These calculated values have been blurred a little, so none is exact

Compound & Symmetry & Case & Method & Remark & Result \\
\hline
hexagonal La2O3 & - & C in place of one La atom & approximate HSE06 & C_La(-5) may not be converged; C_La can rearrange into a lower defect; the host may rearrange around C_La(-5); the host may rearrange around C_La(-4) & ε(-4/-5) − E_V 4.34 eV \\
α-Al2O3 & R-3c & iron replacing an aluminum atom & approximate HSE06 & - & transition level above valence band (-1/-2) 7.73 eV \\
wurtzite GaN & - & one Zn atom in place of a host Ga atom immediately neighbouring In at a site normally held by Ga & approximate HSE06 & - & transition level above valence band (0/-1) -0.02 eV \\
wurtzite AlN & P63mc & single O atom replacing N next to the V_Al defect & approximate HSE06 & - & -1/-2 level relative to the VBM 1.92 eV \\